Estimated by a model fitted to DFT

baddeleyite-type HfO2, nearest-neighbor Nb_Hf–As_Hf pair; estimated hybrid DFT (HSE06); binding energy (positive if they attract) (Fermi level at the host's own trapped hole's level) 0.07 eV